NiAl(110) [Pm-3m] deposited on VS4(11-1) [C2/c] was studied in ML-r²SCAN+rVV10 with HSE06 band edges (remark: this method failed a lab check), where its electron barrier equals 1.0 eV.
The (10-11) surface plane of Rb2LiSc3S6 in R-3m was studied in ML-r²SCAN+rVV10, where its surface energy equals 0.7 J/m2.
Within ML-r²SCAN, Sr6MgCu in Amm2 is found to have a predicted band gap of 0.0 eV.
Within ML-r²SCAN, the (221) surface plane of Ir3Sb in Pm-3m is found to have a surface energy of 1.6 J/m2.
Within ML-HSE06 on a learned potential's paths, Ni vacancy diffusion in BaTm2NiO5 in Pnma (ion charge: 2, path: the easiest) is found to have a migration barrier of 2.8 eV.
the Pt3Sn(111)–1L-antimonene interface was studied in ML-r²SCAN+rVV10 with HSE06 band edges (remark: this method failed a lab check), where its electron barrier equals 0.8 eV.
Within ML-r²SCAN, crystalline Cr3Al on an a-HfSiO4 substrate, with 2 O/nm² at the interface (remark: a learned potential made the glass) is found to have a unrelaxed work of separation of 1.5 J/m².
BiSnSe3 in P21/m was studied in ML-r²SCAN+rVV10, where its shear modulus equals 13 GPa.
Ba3WN3 in P-3m1 was studied in ML-r²SCAN, where its bulk modulus equals 45 GPa.
Fm-3m Pt(111) on R-3m RbHoS2(0001) was studied in ML-r²SCAN+rVV10 with HSE06 band edges (remark: this method failed a lab check; 4f levels left out), where its electron barrier equals 3.0 eV.
Within ML-r²SCAN+rVV10, AgCoO2(0001) [P63/mmc] with a Ni(111) [Fm-3m] overlayer (remark: this method failed a lab check) is found to have a work of separation of 2.3 J/m².
The (100) surface plane of Ba4SbAsO in Cmcm (from the bulk band edges) was studied in ML-HSE06, where its ionization potential equals 3.0 eV.
A neutral Al vacancy in Y2AlRu3B4 in P1 (Al-rich) was studied in ML-r²SCAN, where its formation energy equals 2.6 eV.
a GaPSb (Sb content 56.25%)/InAsP (P content 56.25%) heterostructure (substrate: InP(110)) was studied in ML-HSE06 + spin-orbit coupling (remark: this method failed a lab check), where its electron barrier from the first layer into the second equals -0.5 eV.
Within ML-r²SCAN+rVV10, NbNi3(112) [I4/mmm] with a Ta(110) [Im-3m] overlayer (remark: this method failed a lab check) is found to have a work of separation of 5.2 J/m².
SrPtHfAl2 in I4mm was studied in ML-r²SCAN, where its formation energy equals -0.7 eV/atom.